# Neural-network predictions for possibly hypothetical materials

According to ML-r²SCAN, In4Ga6Co5S20 in Pm has a predicted Eg^dir of 0.77 eV.
At the ML-HSE level, CeThN2S in P-1 shows a predicted Eg^dir of 2.23 eV.